Machine-learning estimates, not calculations

{"formula": "Pm-3m TiRe(100) on C2/m Ni3Sn4(20-1)", "xc": "estimated r2SCAN+rVV10", "work of separation (WoS) [J m-2]": 3.87}
{"formula": "CsCl-type ThTe(110) on an orthorhombic Ag3Sn(100) substrate", "xc": "estimated r2SCAN+rVV10", "work of separation (WoS) [J m-2]": 1.52}
{"formula": "hexagonal Zn(0001) on a NaTl-type LiGa(110) substrate", "xc": "estimated r2SCAN+rVV10", "work of separation (WoS) [J m-2]": 1.36}
{"formula": "Ce(111)/rhombohedral perovskite-structured LaAlO3(11−20) interface", "xc": "estimated r2SCAN+rVV10", "remark": "this method failed a lab check: a work of adhesion's change between two substrates", "interfacial cleavage energy [J m-2]": 1.85}
{"formula": "tetragonal NbPd3(112) on a body-centered tetragonal In(110) substrate", "xc": "estimated r2SCAN+rVV10", "work of separation (WoS) [J m-2]": 2.51}
{"formula": "tetragonal Bi2O2Se(101) on a trigonal MgBr2(0001) substrate", "xc": "estimated r2SCAN+rVV10", "work of separation (WoS) [J m-2]": 0.25}
{"formula": "tetragonal TiAl(001) on a hexagonal ScB2(0001) substrate", "xc": "estimated r2SCAN+rVV10", "work of separation (WoS) [J m-2]": 7.9}
{"formula": "α-Pt2Si(100) on a rock-salt ThSe(100) substrate", "xc": "estimated r2SCAN+rVV10", "work of separation (WoS) [J m-2]": 2.5}
{"formula": "rhombohedral MoS2(0001) on a chalcopyrite CaGeN2(001) substrate", "xc": "estimated r2SCAN+rVV10", "work of separation (WoS) [J m-2]": 0.63}
{"formula": "orthorhombic Nb3B4(001) on an orthorhombic TcP3(100) substrate", "xc": "estimated r2SCAN+rVV10", "remark": "this method failed a lab check: work of separation", "work of separation (WoS) [J m-2]": 3.56}
{"formula": "Y(0001)/anti-rutile-structured Ti2N(101) interface", "xc": "estimated r2SCAN+rVV10", "remark": "this method has passed no lab check, and failed one on pairs that react", "interfacial cleavage energy [J m-2]": 2.63}
{"formula": "AuCu3-type TmIn3(110) on a zircon-type YVO4(100) substrate", "xc": "estimated r2SCAN+rVV10", "remark": "this method failed a lab check: work of separation", "work of separation (WoS) [J m-2]": 1.35}
{"formula": "orthorhombic Y3Ge5(001) on a fcc Ni(110) substrate", "xc": "estimated r2SCAN+rVV10", "work of separation (WoS) [J m-2]": 3.31}
{"formula": "tetragonal NbPd3(001) on a hexagonal La(0001) substrate", "xc": "estimated r2SCAN+rVV10", "work of separation (WoS) [J m-2]": 3.04}
{"formula": "cubic CoAl(110) on a rhombohedral Al4C3(0001) substrate", "xc": "estimated r2SCAN+rVV10", "remark": "this method failed a lab check: work of separation", "work of separation (WoS) [J m-2]": 1.56}
{"formula": "hexagonal Pd2Si(0001) on an orthorhombic Y4C5(010) substrate", "xc": "estimated r2SCAN+rVV10", "work of separation (WoS) [J m-2]": 3}